Machine-learning estimates, not calculations

According to ML-estimated hybrid DFT (HSE06), the nitrogen–chromium complex (N$_{O}$–Cr$_{i}$) in monoclinic gallia (remark: shallow levels aren't counted) has a transition level ε(+2/+1) measured down from the CBM of 2.23 eV. At the ML-estimated hybrid DFT (HSE06) level, the strontium–tungsten complex (Sr$_{Zr}$–W$_{Zr}$) in m-zirconium oxide shows a pair binding energy (positive means attraction) for neutral pair from neutral constituents of 4.99 eV. At the surrogate hybrid DFT (HSE06) level, the rhenium–yttrium complex (Re$_{Hf}$–Y$_{Hf}$) in m-hafnium dioxide shows a pair binding energy (positive means attraction) for Fermi energy at the conduction band edge of -0.47 eV. According to ML-estimated hybrid DFT (HSE06), arsenic diffusing interstitially in rhombohedral lithium tantalate (q=-1) has a migration barrier of 0.71 eV.